Surrogate-model predictions

* P4/mmm NbRu (111)/Fddd TiGe2 (111) junction: surrogate r2SCAN+rVV10 work of separation 4.03 J/m²
* I-42m Cu2CdGeSe4 (001)/P4/nmm CaHCl (001) junction: surrogate r2SCAN+rVV10 work of separation 0.21 J/m²
* Fm-3m Ir2P(111) on R-3m NaInSe2(10-11): surrogate r2SCAN+rVV10 (remark: this method failed a lab check: work of separation) work of separation 1.32 J/m²
* Pm-3m AuZn(111) on Pm-3m PbTiO3(110): surrogate r2SCAN+rVV10 (remark: this method failed a lab check: work of separation) work of separation 1.16 J/m²
* Pmmn CuTe(001) on R-3m KTbS2(10-11): surrogate r2SCAN+rVV10 (remark: this method failed a lab check: work of separation) work of separation 0.2 J/m²
* I4/mmm Sr2ZnN2(001) on Fdd2 PtF4(010): surrogate r2SCAN+rVV10 work of separation 3.72 J/m²
* ζ-Fe2N-structured W2C (111) with a Ba (110) overlayer: surrogate r2SCAN+rVV10 (remark: this method has passed no lab check, and failed one on pairs that react) work of separation 2.01 J/m²
* Im-3m V (100)/P63/mmc Be (10-11) junction: surrogate r2SCAN+rVV10 work of separation 3.53 J/m²
* Fm-3m NdTe(100) on Pm-3n Nb3Ge(100): surrogate r2SCAN+rVV10 work of separation 1.89 J/m²
* P63/mcm Zr5Si3 (0001)/Pnma ZrGe (001) junction: surrogate r2SCAN+rVV10 work of separation 3.11 J/m²
* Fm-3m YP (100)/Fd-3m LaRu2 (111) junction: surrogate r2SCAN+rVV10 work of separation 1.6 J/m²
* I41/a CaMoO4(112) on I222 Ag2BaSnS4(001): surrogate r2SCAN+rVV10 work of separation 0.78 J/m²